Estimates for ideal, clean interfaces

We ran ML-estimated r2SCAN+rVV10 on the P6₃/mmc Ta₄AlC₃(0001)/P6₃/mmc Tm(10-11) interface and found that its work of separation is 3.45 J m⁻².
We ran ML-estimated r2SCAN+rVV10 on the R-3 La₄Ti₃O₁₂(0001)/Pnma BaBr₂(001) interface and found that its work of separation is 0.56 J m⁻².
When the I4/mcm Hf₂Si(001)/P6₃/mmc TiSe(10-10) interface is calculated with ML-estimated r2SCAN+rVV10, the work of separation is 2.83 J m⁻².
We ran ML-estimated r2SCAN+rVV10 on the Fd-3m ZnGa₂O₄(111)/C2/m BaBiO₃(001) interface and found that its work of separation is 2.3 J m⁻².